Crystal  Space group  System  Functional  Remark  Result
NaTa<sub>x</sub>Sb<sub>1−x</sub>O<sub>3</sub> (x = 0.75)–KSbO<sub>3</sub> heterointerface on a (001) Ba<sub>0.5</sub>Pb<sub>0.5</sub>TiO<sub>3</sub> substrate  -  -  an ML model of a dielectric-dependent hybrid + spin-orbit coupling  this method failed a lab check  conduction-band edge of the second layer above that of the first layer -3.08 eV
Fe<sub>6</sub>Ge<sub>5</sub>  Ibam  -  ML-r²SCAN  -  heat of formation 0.05 eV atom⁻¹
N<sub>5</sub>Y<sub>6</sub>  C2/m  neutral V<sub>N</sub> defect, N-rich  ML-r²SCAN  -  E<sub>form</sub> 4.48 eV
Rb<sub>2</sub>Re<sub>4</sub>Si<sub>2</sub>Te<sub>11</sub>  C2/c  -  ML-r²SCAN  -  estimated energy band gap 1.19 eV